Surrogate-model predictions

According to surrogate r2SCAN+rVV10, La(0001) (P63/mmc) with an YH2(111) (Fm-3m) overlayer has a work of separation of 1.8 J/m^2.
At the surrogate r2SCAN+rVV10 level, Ce(111) on ZrO2(001) (tetragonal zirconia structure) (remark: this method failed a lab check: a work of adhesion's change between two substrates) shows a work of separation of 2 J/m^2.